Output of a DFT surrogate for possibly hypothetical materials (not calculations)

Q: What does ML-r²SCAN give for the (100) facet of Ba₅La₄Sc₆Se₁₂S₈ (Pnma)?
A: The E_surf is 0.65 J m⁻².

Task: estimate the ML-r²SCAN result for the (310) facet of BaAu₂SiS₄ (P422).
Answer: E_surf 0.33 J m⁻²

Task: estimate the ML-r²SCAN+rVV10 result for the (01-12) surface of Zr5Hf3C3 (P3m1).
Answer: E_surf 2.05 J m⁻²

Q: What does ML-r²SCAN give for the (110) facet of GdVMn₂ (Immm)?
A: The E_surf is 1.43 J m⁻².

Task: estimate the ML-r²SCAN+rVV10 result for the (100) facet of In₃AsSe₃ (Pnma).
Answer: E_surf 0.49 J m⁻²

Q: What does ML-r²SCAN+rVV10 give for the (110) facet of KBe₄P₃ (P4/mmm)?
A: The E_surf is 0.65 J m⁻².

Task: estimate the ML-r²SCAN+rVV10 result for the (001) facet of Pd₈Ge (I4/mmm).
Answer: E_surf 1.91 J m⁻²

Q: What does ML-r²SCAN give for the (100) facet of BaGa (P2₁2₁2₁)?
A: The E_surf is 0.50 J m⁻².

Q: What does ML-r²SCAN give for the (111) surface of Ag3Au3Ga (Cm)?
A: The E_surf is 0.87 J m⁻².

Task: estimate the ML-r²SCAN result for the (211) facet of CaAg₈Mg₁₅Tl₈Te₃₂ (I4̄).
Answer: E_surf 0.34 J m⁻²

Task: estimate the ML-r²SCAN result for the (001) facet of CaCr₂Se₄ (C2/m).
Answer: E_surf 0.55 J m⁻²

Q: What does ML-r²SCAN+rVV10 give for the (101̄) facet of KLiZrTe₃ (P2₁/m)?
A: The E_surf is 0.33 J m⁻².

Q: What does ML-r²SCAN give for the (011̄2) facet of ZrNbW (P3m1)?
A: The E_surf is 2.33 J m⁻².

Task: estimate the ML-r²SCAN result for the (013) facet of VO(AsO₄) (Pnma).
Answer: E_surf 0.62 J m⁻²

Task: estimate the ML-r²SCAN result for the (112) surface of Sc2IrGa8 (P4/mmm).
Answer: E_surf 1.02 J m⁻²

Q: What does ML-r²SCAN give for the (010) facet of Al₂In₃GaP₆ (Cm)?
A: The E_surf is 0.81 J m⁻².

Q: What does ML-r²SCAN+rVV10 give for the (010) facet of Sc₃CoC₄ (Immm)?
A: The E_surf is 2.24 J m⁻².

Q: What does ML-r²SCAN give for the (011) facet of CaCu₆Ti₂ (Cmcm)?
A: The E_surf is 1.54 J m⁻².

Task: estimate the ML-r²SCAN result for the (001) facet of MnPd₅ (Cmmm).
Answer: E_surf 1.75 J m⁻²

Task: estimate the ML-r²SCAN result for the (0001) facet of LaMgPO (R3̄m).
Answer: E_surf 0.79 J m⁻²

Task: estimate the ML-r²SCAN result for the (011) facet of Nd₂S₄O₁₅ (P1̄).
Answer: E_surf 0.37 J m⁻²

Task: estimate the ML-r²SCAN result for the (112) surface of Li4CuO (P4/nmm).
Answer: E_surf 0.61 J m⁻²

Task: estimate the ML-r²SCAN result for the (010) surface of FePS (P21/c).
Answer: E_surf 1.41 J m⁻²

Task: estimate the ML-r²SCAN result for the (211) surface of Sc5GaP2 (I4/mcm).
Answer: E_surf 1.37 J m⁻²